Machine-learning estimates for possibly hypothetical materials:

* orthorhombic YAl3O6 (space group #72), yttrium self-interstitial, growth conditions most conducive to defect formation: ML-r2SCAN with HSE06 band edges (remark: further charges may be stable) defect formation energy E^f for a mid-gap Fermi level 2.7 eV
* AgCuBeSiTe4 (space group Pc), interstitial S: an ML model of the study of a defect (r2SCAN, against HSE06's band edges) (remark: further charges may be stable) defect formation energy for a midgap Fermi level, minimized over the allowed atomic chemical potentials 2.3 eV
* triclinic ordered Hf0.75Ti0.25O2 (space group #2), aluminum-on-hafnium substitution: an ML model of the study of a defect (r2SCAN, against HSE06's band edges) (remark: further charges may be stable) defect formation energy for a midgap Fermi level, minimized over the allowed atomic chemical potentials 1.3 eV
* cubic Rb3SbO3 (space group #217), oxygen self-interstitial, growth conditions most conducive to defect formation: ML-r2SCAN with HSE06 band edges (remark: further charges may be stable) defect formation energy E^f for a mid-gap Fermi level 1.1 eV
* orthorhombic germanium difluoride (space group #19), hydrogen interstitial: an ML model of the study of a defect (r2SCAN+rVV10, against HSE06's band edges) (remark: further charges may be stable) defect formation energy for a midgap Fermi level, minimized over the allowed atomic chemical potentials 1.6 eV
* orthorhombic Mn7Ge10As15P2 (space group #36), lithium-on-manganese substitution, growth conditions most conducive to defect formation: ML-r2SCAN with HSE06 band edges (remark: further charges may be stable) defect formation energy E^f for a mid-gap Fermi level 0.3 eV
* rhombohedral CdIn4As4S (space group #160), fluorine-on-sulfur substitution, growth conditions most conducive to defect formation: ML-r2SCAN+rVV10 with HSE06 band edges (remark: further charges may be stable) defect formation energy E^f for a mid-gap Fermi level 0.7 eV
* SrAg2SiS4 (space group I222), interstitial Na: an ML model of the study of a defect (r2SCAN+rVV10, against HSE06's band edges) (remark: further charges may be stable) defect formation energy for a midgap Fermi level, minimized over the allowed atomic chemical potentials 2.0 eV